Fe2GaSi in P21/m, (10-1) surface | ML-r²SCAN | vacuum work function 4.47 eV
La5Th6Si2Mo6C9(311) in F-43m | ML-r²SCAN | vacuum work function 2.80 eV
Sc2NCl(11-26) in R-3m | ML-GGA-PBEsol | vacuum work function 2.77 eV
Zn5OsGe3(0001) in P63/mcm | ML-GGA-PBEsol | vacuum work function 4.42 eV
La8CoTe7(100) in Fm-3m | ML-r2SCAN+rVV10 | vacuum work function 2.97 eV
HfPdGeAs(110) in P4/nmm | ML-r²SCAN | vacuum work function 4.39 eV
Sc2AuAg(100) in C2/m | ML-r2SCAN+rVV10 | vacuum work function 3.47 eV
YHfCu4(104) in P4/mmm | ML-r²SCAN | vacuum work function 3.83 eV
Pt3Cu2Ga2(120) in Ibam | ML-r²SCAN | vacuum work function 4.85 eV
Hf5C4Au(100) in Pmma | ML-r²SCAN | vacuum work function 3.99 eV
Hf2C(0001) in R-3m | ML-r²SCAN | vacuum work function 4.65 eV
Ti3NbSi3(111) in Pm-3m | ML-GGA-PBEsol | vacuum work function 4.27 eV
CrRh5Al4(111) in P4/mmm | ML-r²SCAN | vacuum work function 4.59 eV
Y2BiIn2 in P4/mbm, (201) surface | ML-r²SCAN | vacuum work function 3.88 eV
LaCrAsO(100) in P4/nmm | ML-r2SCAN+rVV10 | vacuum work function 3.43 eV
Er4CdS2(151) in Cmcm | ML-r²SCAN | vacuum work function 3.14 eV